Calculated results with some random noise added

Q: What does approximate r2SCAN give for lanthanum diffusing interstitially in polar orthorhombic hafnium dioxide (Pca2₁, No. 29) (q = +3) (remark: In r2SCAN a form with the displaced host atom further from the guest, or the host further rearranged, lies up to 0.3 eV below the lowest compact form; The r2SCAN search in 96 sites also met a path whose top is at only about 2.9 eV)?
A: The migration barrier (along [0 0 1]) is 3.44 eV.

Task: estimate the approximate r2SCAN result for the germanium–vacancy pair moving on the aluminum sublattice in fcc aluminum (Fm3̄m, No. 225).
Answer: migration barrier (in all three dimensions) 1 eV

Task: estimate the approximate HSE06 result for Cu migration by the interstitial mechanism in TiO2 (I41/amd) (anatase, charge +1).
Answer: migration barrier (in all three dimensions) 0.37 eV

Task: estimate the approximate HSE06 result for nickel diffusing interstitially in corundum aluminium oxide (R3̄c, No. 167) (q = 0).
Answer: migration barrier (in all three dimensions) 1.82 eV

Task: estimate the approximate r2SCAN result for the antimony–vacancy pair moving on the silicon sublattice in 4H-silicon carbide (P6₃mc, No. 186) (q = -2, unpaired electrons: 1).
Answer: migration barrier (at least along [1 2 0]) 2.69 eV

Q: What does approximate r2SCAN give for Na migration by the interstitial mechanism in ZrO2 (P21/c) (monoclinic, charge +1)?
A: The migration barrier (within the (-1 0 2) plane) is 2.53 eV.

Q: What does approximate HSE06 give for the calcium–vacancy pair moving on the zinc sublattice in zinc-blende ZnTe (F4̄3m, No. 216) (q = -2)?
A: The migration barrier (in all three dimensions) is 1.41 eV.

Task: estimate the approximate r2SCAN result for the tungsten–vacancy pair moving on the cobalt sublattice in fluorite-type cobalt disilicide (Fm3̄m, No. 225).
Answer: migration barrier (in all three dimensions) 2.72 eV

Task: estimate the approximate r2SCAN result for molybdenum diffusing interstitially in tetragonal strontium titanium oxide (I4/mcm, No. 140) (q = +6) (remark: In r2SCAN a form with the displaced host atom further from the guest, or the host further rearranged, lies up to 0.1 eV below the lowest compact form).
Answer: migration barrier (in all three dimensions) 3.24 eV

Task: estimate the approximate r2SCAN result for cobalt diffusing interstitially in α-quartz germanium oxide (P3₁21, No. 152) (q = +2, unpaired electrons: 3).
Answer: migration barrier (along [0 0 1]) 0.03 eV

Q: What does approximate HSE06 give for ruthenium diffusing interstitially in zinc-blende indium(III) phosphide (F4̄3m, No. 216) (q = 0, unpaired electrons: 2)?
A: The migration barrier (in all three dimensions) is 0.58 eV.

Task: estimate the approximate r2SCAN result for Ti migration by the interstitial mechanism in MgO (Fm-3m) (rock-salt, charge +2, unpaired electrons: 2) (remark: In r2SCAN a form with the displaced host atom further from the guest, or the host further rearranged, lies up to 0.2 eV below the lowest compact form).
Answer: migration barrier (in all three dimensions) 0.98 eV